Machine-learning estimates, not calculations

surrogate r²SCAN+rVV10 run on Pnma Ni2Ge(001) on Pm-3m YPt3(111) finished: W_sep = 3.47 J/m^2
surrogate r²SCAN+rVV10 run on cubic ZnTe(110)/tetragonal BaHCl(001) finished: W_sep = 0.18 J/m^2
surrogate r²SCAN+rVV10 run on cubic InP(100)/orthorhombic Ba₃P₄(010) finished: W_sep = 0.99 J/m^2
surrogate r²SCAN+rVV10 run on film of Ru(0001) on TiB(101) (FeB structure) (remark: this method has passed no lab check, and failed one on pairs that react) finished: W_sep = 4.64 J/m^2
surrogate r²SCAN+rVV10 run on Pm-3m ScPt3(110) on R-3m AgInO2(01-12) (remark: this method failed a lab check: work of separation) finished: W_sep = 1.9 J/m^2
surrogate r²SCAN+rVV10 run on NiAl(110) on V-ended SrVO3(001) (cubic perovskite structure) (remark: this method has passed no lab check, and failed one on pairs that react) finished: W_sep = 1.49 J/m^2
surrogate r²SCAN+rVV10 run on Ca(001) on SrVO3(110) (cubic perovskite structure) (remark: this method has passed no lab check, and failed one on pairs that react) finished: W_sep = 1.78 J/m^2
surrogate r²SCAN+rVV10 run on film of Be(0001) on PdSi(011) (MnP structure) (remark: this method has passed no lab check, and failed one on pairs that react) finished: W_sep = 2.24 J/m^2
surrogate r²SCAN+rVV10 run on P4/mbm V3B2(110) on Fm-3m Co(110) finished: W_sep = 5 J/m^2
surrogate r²SCAN+rVV10 run on R-3c Zr3O(11-23) on I4/mmm Ba2PbO4(001) (remark: this method failed a lab check: work of separation) finished: W_sep = 3.48 J/m^2
surrogate r²SCAN+rVV10 run on cubic ZrC(100)/cubic MgCu₂(100) finished: W_sep = 2.36 J/m^2
surrogate r²SCAN+rVV10 run on hexagonal Nb₃Se₄(101̄0)/cubic LaCd(110) finished: W_sep = 1.58 J/m^2